Surrogate-model predictions

When the (Nᵢ + Na_Si) complex in quartz (SiO₂) (space group No. 154) is calculated with surrogate HSE06, the E_bind for neutral pair from neutral constituents (isolated defects minus complex) is 4.54 eV.
We ran ML-HSE06 on the (Si_O + Mo_Ge) complex in tetragonal GeO₂ and found that its E_bind for Mo_Ge• + Si_O′ ⇌ (Mo_Ge–Si_O)× (isolated defects minus complex) is 1.52 eV.
When the (Beᵢ + O_N) complex in wurtzite GaN is calculated with surrogate HSE06, the E_bind for O_N• + Beᵢ•• ⇌ (O_N–Beᵢ)••• (isolated defects minus complex) is -1.23 eV.
We ran ML-predicted HSE06 on the (Ti_Ga + Mo_Ga) complex in 3C-GaP (remark: shallow levels aren't counted) and found that its (+/0) donor level above the valence band is 1.02 eV.
We ran ML-estimated HSE06 on the (V_Hf + Te_O) complex in ferroelectric orthorhombic HfO₂ and found that its E_bind for Te_O× + V_Hf′′ ⇌ (Te_O–V_Hf)′′ (isolated defects minus complex) is 4.65 eV.
We ran ML-estimated HSE06 on the (Hᵢ + Cuᵢ) complex in zircon (ZrSiO₄) and found that its E_bind for Cuᵢ′ + Hᵢ′ ⇌ (Cuᵢ–Hᵢ)′′ (isolated defects minus complex) is 0.15 eV.
We ran estimated HSE06 on the (Clᵢ + Se_O) complex in theta-Al₂O₃ and found that its E_bind for neutral pair from neutral constituents (isolated defects minus complex) is 0.39 eV.
When the (Hᵢ + Mn_In) complex in InGaZnO₄ (space group No. 10) (ordered arrangement of the alloy atoms) is calculated with estimated HSE06, the E_bind for Mn_In• + Hᵢ• ⇌ (Mn_In–Hᵢ)•• (isolated defects minus complex) is -0.23 eV.
When a complex of a vanadium-for-silicon substitution and a copper-for-silicon substitution in 4H-SiC is calculated with estimated HSE06, the E_bind for Cu_Si′′ + vanadium_Si× ⇌ (Cu_Si–vanadium_Si)′′ (isolated defects minus complex) is 0.57 eV.
We ran ML-HSE06 on migration of the Cl_O–V_O pair in bixbyite Y₂O₃ (space group No. 206) (1- charge state) and found that its migration barrier is 3.08 eV.
We ran ML-estimated HSE06 on the (Sc_Zr + P_Zr) complex in monoclinic ZrO₂ (remark: shallow levels aren't counted) and found that its (0/2-) transition level above the valence band is 4.28 eV.
When the (Naᵢ + C_S) complex in 2H-MoS₂ (space group No. 194) is calculated with estimated HSE06, the E_bind for C_S× + Naᵢ• ⇌ (C_S–Naᵢ)• (isolated defects minus complex) is 0.32 eV.
We ran estimated HSE06 on C on O's site next to C on O's site in hexagonal La2O3 (space group P-3m1) and found that its E_bind for C_O•• + C_O•• ⇌ (C_O–C_O)•••• (isolated defects minus complex) is 3.34 eV.
We ran surrogate HSE06 on the (Ti_Hf + Sc_Hf) complex in zircon-type HfSiO₄ and found that its E_bind for neutral pair from neutral constituents (isolated defects minus complex) is 0.09 eV.
We ran ML-estimated HSE06 on the (Oᵢ + Niᵢ) complex in α-Ge and found that its E_bind for Niᵢ× + Oᵢ× ⇌ (Niᵢ–Oᵢ)× (isolated defects minus complex) is 0.37 eV.
We ran ML-predicted r2SCAN on migration of the B_Sc–V_Sc pair in bixbyite Sc₂O₃ (space group No. 206) (3- charge state) and found that its migration barrier is 2.21 eV.